Machine-learning estimates, not calculations

SnO2 [P42/mnm], Pt_i(0), rutile by surrogate HSE06 → migration enthalpy 0.74 eV
orthorhombic Si2N2O, H interstitial and a single W atom replacing Si side by side by ML-HSE06 (remark: shallow levels aren't counted) → ε(-1/-2) − E_V 6.28 eV
zircon, ZrSiO4, 1NN complex of W occupying one Zr site with one N atom in place of a host O atom by surrogate HSE06 → charge-conserving binding energy for N_O(+4) + W_Zr(+2) → N_O–W_Zr(+6) -1.99 eV
wurtzite AlN, Sr_Al-Cl_i pair by ML-HSE06 → pair binding energy for a Fermi level at the valence band's top 0.26 eV
bixbyite In2O3 [Ia-3], As_O-Ge_In complex by estimated HSE06 (remark: shallow levels aren't counted) → depth of the +6/+4 level below the CBM 1.82 eV
2H-WSe2, Be_i-H_i pair by surrogate HSE06 → charge-conserving binding energy for Be_i(+1) + H_i(0) → Be_i–H_i(+1) 0.95 eV
monoclinic HfO2, nearest-neighbor pair of interstitial N and Ca in place of one Hf atom by ML-estimated HSE06 → binding energy evaluated at mid-gap 0.59 eV
zinc-blende ZnS [F-43m], complex of a H_i interstitial and an extra, interstitial oxygen atom by estimated HSE06 → pair binding energy for a Fermi level at the valence band's top 0.41 eV